Surrogate-model predictions

{"compound": "F-43m BeSe(110) on F-43m ScNiBi(110)", "method": "ML-predicted r2SCAN+rVV10", "work of separation [J m-2]": 0.67}
{"compound": "TaN(11-20) [P-6m2]/Cu(100) interface", "method": "ML-predicted r2SCAN+rVV10", "work of separation [J m-2]": 3.18}